Machine-learning estimates, not calculations

estimated r2SCAN run on ZnSe [F-43m], W migration by the interstitial mechanism, zinc-blende, charge +2 finished: migration energy = 1.04 eV
ML-HSE06 run on HfO2 [Pca21], vacancy-mediated Y diffusion, polar orthorhombic, on Hf's site, paired with a vacancy of Hf, charge -5 finished: kinetic barrier to long-range diffusion = 2.93 eV